Surrogate-model predictions

At the ML-estimated HSE06 level, Ge on Al's site next to Te on O's site in α-Al2O3 (R-3c) (remark: shallow levels aren't counted) shows an E(3+/2+) - E_VBM of 1.18 eV. At the ML-estimated HSE06 level, Al on C's site next to Sb on C's site in 4H-SiC (P63mc) (remark: shallow levels aren't counted) shows an E(2+/+) - E_VBM of 0.77 eV. According to ML-HSE06, the In_Hf–Ta_Hf center in ferroelectric orthorhombic hafnia (remark: shallow levels aren't counted) has an E(3−/4−) - E_VBM of 5.41 eV. At the estimated HSE06 level, the Be_Zr–H_i center in HfZrO4 (HZO) (Pc, no. 7) (alloy in an ordered configuration) (remark: shallow levels aren't counted) shows an E(2+/+) - E_VBM of 0.61 eV.